Surrogate-model predictions

cubic BP(100) covered by orthorhombic MgB4(101); ML-predicted r²SCAN+rVV10; work of separation: 3.3 J/m²
Fm-3m YB12(111) on Fm-3m Li2Te(111); ML-predicted r²SCAN+rVV10 (remark: this method failed a lab check: work of separation); work of separation: 0.8 J/m²
cubic KMgF3(100) covered by tetragonal NbAs(001); ML-predicted r²SCAN+rVV10 (remark: this method failed a lab check: work of separation); work of separation: 0.7 J/m²
tetragonal Ta3B2(100) covered by cubic YPt3(110); ML-predicted r²SCAN+rVV10; work of separation: 4.9 J/m²
tetragonal Cu2ZnGeSe4(101) covered by zircon-type NbBO4(100); ML-predicted r²SCAN+rVV10; work of separation: 0.4 J/m²
cubic CsCl(110) covered by rock-salt LiF(100); ML-predicted r²SCAN+rVV10; work of separation: 0.3 J/m²
monoclinic BiSe2(100) covered by cubic YPd3(100); ML-predicted r²SCAN+rVV10 (remark: this method failed a lab check: work of separation); work of separation: 2.3 J/m²
tetragonal HfO2(001) covered by hexagonal Ta5N6(10-10); ML-predicted r²SCAN+rVV10 (remark: this method failed a lab check: work of separation); work of separation: 2.8 J/m²
cubic TaC(100) covered by fcc Al(100); ML-predicted r²SCAN+rVV10; work of separation: 1.7 J/m²
cubic YPd3(111) covered by cubic SrPd2(111); ML-predicted r²SCAN+rVV10; work of separation: 2.6 J/m²
Pm-3m Cu3Au(111) on F-43m ZnS(110); ML-predicted r²SCAN+rVV10 (remark: this method failed a lab check: work of separation); work of separation: 1.1 J/m²
Fd-3m LaRh2(111) on Pnma SnSe(100); ML-predicted r²SCAN+rVV10 (remark: this method failed a lab check: work of separation); work of separation: 2.2 J/m²
rhombohedral Ba2NF(10-14) covered by hexagonal Be(0001); ML-predicted r²SCAN+rVV10 (remark: this method failed a lab check: work of separation); work of separation: 1 J/m²
Fm-3m NbN(100) on P63/mmc Nb4AlC3(0001); ML-predicted r²SCAN+rVV10; work of separation: 3 J/m²
tetragonal PbClF(001) covered by β-Mo2N(001); ML-predicted r²SCAN+rVV10 (remark: this method failed a lab check: work of separation); work of separation: 0.8 J/m²
Pnma PtSi(101) on P6/mmm NdGa2(0001); ML-predicted r²SCAN+rVV10; work of separation: 3 J/m²
triclinic Te3SeO8(001) covered by tetragonal SnO2(100); ML-predicted r²SCAN+rVV10; work of separation: 0.4 J/m²
rhombohedral Ba3As2O8(0001) covered by rhombohedral B13C2(01-12); ML-predicted r²SCAN+rVV10 (remark: this method failed a lab check: work of separation); work of separation: 0.9 J/m²
tetragonal K2HgO2(001) covered by tetragonal BiOI(001); ML-predicted r²SCAN+rVV10; work of separation: 0.2 J/m²
monoclinic Hf2Te(100) covered by hexagonal Ru7B3(0001); ML-predicted r²SCAN+rVV10; work of separation: 3.5 J/m²
monoclinic Sr2Ru3O10(100) covered by CsCl-type PrCd(110); ML-predicted r²SCAN+rVV10; work of separation: 3.8 J/m²
hexagonal Ru(10-11) covered by tetragonal Sn(100); ML-predicted r²SCAN+rVV10; work of separation: 3.4 J/m²
Pm-3m KMgF3(100) on I4/mmm SrO2(001); ML-predicted r²SCAN+rVV10; work of separation: 0.4 J/m²
monoclinic Ba3As14(010) covered by cubic LaPb3(100); ML-predicted r²SCAN+rVV10 (remark: this method failed a lab check: work of separation); work of separation: 0.8 J/m²